{"compound": "Bi6HfO16P2", "space_group": "C2, monoclinic", "system": "Bi interstitial, in the growth environment that most promotes this defect", "method": "ML-r²SCAN with HSE06 band edges", "remark": "further charges may be stable", "formation energy with the Fermi level at midgap [eV]": 2.30}
{"compound": "Si0.52P0.25Al0.23O0.747N0.842 glass", "method": "ML-r²SCAN+rVV10", "remark": "a learned potential made the glass", "formation energy per atom [eV atom⁻¹]": -1.83}
{"compound": "BeGeO3", "space_group": "R-3c, rhombohedral", "method": "ML-r²SCAN, quasi-harmonic to first order", "direction-averaged linear expansion coefficient αL(300 K) computed with the r2SCAN functional [ppm/°C]": 6.3}
{"compound": "AuGa5P6", "space_group": "Cmmm, orthorhombic", "method": "ML-r²SCAN", "formation energy per atom [eV atom⁻¹]": -0.24}
{"compound": "hexagonal gallium nitride (0001)A covered by Nb3Pt(110)", "method": "ML-r²SCAN+rVV10", "remark": "this method failed a lab check", "W_sep [J/m^2]": 4.52}
{"compound": "C2F3LiN4Pr2", "space_group": "C2/c, monoclinic", "method": "ML-r²SCAN+rVV10", "K0 [GPa]": 100}
{"compound": "CaPa2Se6", "space_group": "P-1, triclinic", "method": "ML-r²SCAN+rVV10", "me* [m0]": 10.4}
{"compound": "Ac2LaO6Sc", "space_group": "P-1, triclinic", "method": "ML-r²SCAN", "remark": "without LO-TO splitting", "maximum zone-center phonon frequency (no LO-TO splitting) [cm⁻¹]": 629}